Estimates, from a fitted model

Columns: ML-estimated band gap [electronvolts]; ML-estimated thermal conductivity k [W/(m K)]; ML-estimated Debye temperature [K]; ML-estimated bulk modulus [GPa]
Rb$_{2}$CaNb$_{2}$S$_{11}$ 1.97, 0.95, 219, 21.0
Ag$_{2}$MgSiSe$_{4}$ 2.50, 0.399, 197, 52
Eu$_{4}$GaSbS$_{9}$ 1.57, 1.07, 247, 56
Cu$_{3}$PS$_{0.76}$Se$_{3.24}$ 1.56, 1.46, 271, 75
Mn1.8In0.2Te3O8 3.06, 1.68, 269, 46.1
KIn$_{2}$SnPS$_{8}$ 2.67, 0.78, 210, 23.2
Tl2AlInS4 2.50, 0.59, 180, 30.5
Mg$_{3}$Be$_{2}$Sn$_{2}$P$_{6}$ 1.25, 3.05, 404, 67
YbZnO3 3.34, 4.98, 412, 162
BaY$_{2}$Se$_{4}$ 2.29, 1.53, 239, 55
Nd$_{2}$GeTeO$_{4}$ 2.35, 2.09, 327, 103
Mn$_{0.43}$Zn$_{0.57}$SiN$_{2}$ (Pna2$_{1}$) 3.81, 11.6, 699, 194
GaSb$_{0.2}$As$_{0.8}$ 0.96, 11.6, 321, 70
Ca$_{0.7}$Zn$_{0.3}$O 4.89, 4.26, 543, 117
Na$_{10}$Ta$_{8}$Ni$_{3}$O$_{28}$ 3.48, 1.85, 442, 131
CeTl$_{2}$Ge$_{3}$O$_{9}$ 3.34, 1.54, 293, 65